Crystal  Symmetry  Functional  Elastic stiffness constant C$_{44}$ [GPa]
C$_2$HfMn$_2$  P$\bar{1}$, #2  ML-r2SCAN meta-GGA  113.5